These calculated values have been blurred a little, so none is exact.

We report the approximate DFT-r2SCAN segregation energy (from the interior of Ge) for B in place of Ge or Si at the interface of Ge on Si(110) (1.59×10¹⁴ per cm²) as about 0.2 eV.
The value we adopt for the approximate DFT-HSE06 binding energy (positive if they attract) (between neutral defects) of the H-Mg pair (H_i–Mg_Hf) in ferroelectric orthorhombic HfO2 (remark: the host may rearrange around Mg_Hf(0)) is 4.4 eV.
If approximate DFT-HSE06 is used for the Sn-C pair (SnGa–CO) in monoclinic Ga2O3 (remark: C_O–Sn_Ga(+5) may not be converged), the resulting transition level below conduction band (+5/+1) is 1.68 eV.
Note that the approximate DFT-HSE06 binding energy (positive if they attract) (between neutral defects) for the vacancy-Hf pair (VGe–HfGe) in α-quartz GeO2 (P3_121) (remark: v_Ge can rearrange into a lower defect) is about 1.9 eV.
The predicted electron barrier from the lower sheet into the upper for the 2D heterostructure WSi2N4/Mo0.5W0.5Se2, using approximate r2SCAN+rVV10 with HSE06 band edges, is 0.85 eV.
We report the approximate r2SCAN+rVV10 work of separation for cubic LaMg2(100) on cubic InP(110) (remark: this method failed a lab check: work of separation) as 2.29 J/m².
In the approximate PBE0 description of the O-Sn pair (O_i–Sn_Hf) in m-HfO2, the transition level above valence band (0/-2) is 2.90 eV.
When the tetragonal AgInS2(110)/rhombohedral MgAl2Se4(0001) heterojunction is treated with approximate r2SCAN+rVV10 with HSE06 band edges, the conduction offset (film less substrate) is about -1.60 eV.
